ML estimates for possibly hypothetical materials (not first-principles results):

When YSc5In2 (space group Pbam) is calculated with ML-r²SCAN, the single-crystal elastic constant C33 is 104 GPa.
We ran ML-r²SCAN on TiMnF6 (titanium manganese fluoride) (space group R-3, No. 148) and found that its single-crystal elastic constant C33 is 60 GPa.
When La4GeTe3 (space group Cmmm) is calculated with ML-r²SCAN+rVV10, the single-crystal elastic constant C33 is 95 GPa.
When SrSc2P6 (strontium scandium phosphide) (space group P6/mmm, No. 191) is calculated with ML-r²SCAN, the single-crystal elastic constant C33 is 106 GPa.
When intermetallic BaRhPt2Cd2 (space group P-3m1, No. 164) is calculated with ML-r²SCAN, the single-crystal elastic constant C33 is 112 GPa.
We ran ML-r²SCAN+rVV10 on NaBa3US6 (space group R-3c) and found that its single-crystal elastic constant C33 is 84 GPa.
We ran ML-r²SCAN on intermetallic Mg5Sc2GaCu6 (space group P21, No. 4) and found that its single-crystal elastic constant C33 is 127 GPa.
We ran ML-r²SCAN on intermetallic Hf21ZrTi14In9 (space group P6/mmm, No. 191) and found that its single-crystal elastic constant C33 is 195 GPa.
We ran ML-r²SCAN+U on Hg2RuSbO6 (space group P21/m, No. 11) and found that its single-crystal elastic constant C33 is 235 GPa.
We ran ML-r²SCAN+rVV10 on TaTiCSe2 (space group P3m1) and found that its single-crystal elastic constant C33 is 58 GPa.
When Zr8AlSb8Rh7 (space group Cm, No. 8) is calculated with ML-r²SCAN, the single-crystal elastic constant C33 is 208 GPa.
We ran ML-r²SCAN on intermetallic Sr10Y7Al18 (space group P4/mmm, No. 123) and found that its single-crystal elastic constant C33 is 72 GPa.
When Sc6CoSi2 (scandium cobalt silicide) (space group P-62m, No. 189) is calculated with ML-r²SCAN, the single-crystal elastic constant C33 is 111 GPa.
We ran ML-r²SCAN on Ta3BiPt2 (space group P4/mmm) and found that its single-crystal elastic constant C33 is 189 GPa.
When BaSr2Te2P2Se4 (space group R-3c, No. 167) is calculated with ML-r²SCAN, the single-crystal elastic constant C33 is 43 GPa.
We ran ML-r²SCAN on Mg2ScTi2VN6 (space group P3m1, No. 156) and found that its single-crystal elastic constant C33 is 432 GPa.
We ran ML-r²SCAN+rVV10 and r²SCAN on Ba5OS4 (space group I4, No. 79) and found that its single-crystal elastic constant C33 is 88 GPa.
We ran ML-r²SCAN on Pd8Ga2Si (space group P63/mmc) and found that its single-crystal elastic constant C33 is 220 GPa.
We ran ML-r²SCAN+rVV10 on S24H38Si2 (space group P-1) and found that its single-crystal elastic constant C33 is 17 GPa.
When La2Rh4Ga3Ge (lanthanum rhodium gallium germanide) (space group P-4m2, No. 115) is calculated with ML-r²SCAN, the single-crystal elastic constant C33 is 169 GPa.
When Sr2Al6CrCo2Ag4 (space group P3m1, No. 156) is calculated with ML-r²SCAN, the single-crystal elastic constant C33 is 99 GPa.
We ran ML-r²SCAN on intermetallic Ti5Ir4In (space group P4/mmm, No. 123) and found that its single-crystal elastic constant C33 is 279 GPa.
When Rh5Zn2GaB2 (rhodium zinc gallium boride) (space group P4/mbm, No. 127) is calculated with ML-r²SCAN, the single-crystal elastic constant C33 is 378 GPa.
We ran ML-r²SCAN+rVV10 and r²SCAN on La3InSe6 (lanthanum indium selenide) (space group Cmc21, No. 36) and found that its single-crystal elastic constant C33 is 101 GPa.
When LiIO4·3H2O (space group P63mc) is calculated with ML-r²SCAN+rVV10, the single-crystal elastic constant C33 is 52 GPa.
We ran ML-r²SCAN on Hf3MgSc3GaRh16 (space group C2, No. 5) and found that its single-crystal elastic constant C33 is 298 GPa.
We ran ML-r²SCAN on YMg14Sc3GeSe (space group Pmc21, No. 26) and found that its single-crystal elastic constant C33 is 79 GPa.
We ran ML-r²SCAN on Sr3Ni6PdB2 (space group R-3m) and found that its single-crystal elastic constant C33 is 186 GPa.
We ran ML-r²SCAN on Sr6ScCo (space group I4/mmm) and found that its single-crystal elastic constant C33 is 27 GPa.
We ran ML-r²SCAN on YSc2CdN (yttrium scandium cadmium nitride) (space group P4/mmm, No. 123) and found that its single-crystal elastic constant C33 is 207 GPa.
When SrCa10V4Zn5Ag3 (space group P-6m2, No. 187) is calculated with ML-r²SCAN, the single-crystal elastic constant C33 is 60 GPa.
When Ag2HgGeTe2Se2 (space group Fmm2) is calculated with ML-r²SCAN+rVV10, the single-crystal elastic constant C33 is 58 GPa.